Estimates, from a fitted model

For each compound: ML-estimated hardness [GPa]; ML-estimated highest zone-center phonon frequency [cm^-1]; ML-estimated melting temperature [K]
LiPdAl: 3.97 404 1200
MgS3O10: 3.20 1373 630
ScCuSeO (C2/m): 3.78 534 1600
BaLa2GeSe6: 2.98 270 1500
niobium manganese germanide (NbMn2Ge2): 6.8 321 1600
Mn2.15Ir5Si0.6B1.4: 8.0 534 1800
Tl-Ga compound TlGa: 0.400 125 440
Ni-Zr-Lu compound Ni10Zr9Lu2: 6.8 248 1400
PrFeSi: 7.8 334 1600
mercury selenide (HgSe2): 1.00 246 790
Pt-Rh compound Pt3Rh: 0.79 197 1900
scandium aluminum tin carbide (Sc2Al0.9Sn0.1C): 6.1 567 1900
Co-Cr compound Co0.49Cr0.51: 4.00 250 1700
SrGeAgS3: 2.45 396 1100
AlZnCrFeCo: 5.3 356 1300
LaOSi: 6.9 558 1900
AlBBe: 14.2 757 1700
neodymium lanthanum telluride (Nd1.88La0.12Te3): 2.12 163 1800
hafnium niobium boride (Hf0.46Nb0.54B2): 19.4 826 3300
ytterbium erbium calcium telluride (Yb0.5Er0.5Ca2Te2): 1.93 194 1800
P0.4Bi0.6: 0.91 264 670
Ti1.252Sc3.756Si2.352Al0.64: 7.7 381 1900
tantalum vanadium carbide (Ta0.94V0.06C) (Fm-3m): 29.1 677 3800
CeSi2Sn4Rh: 3.72 331 1200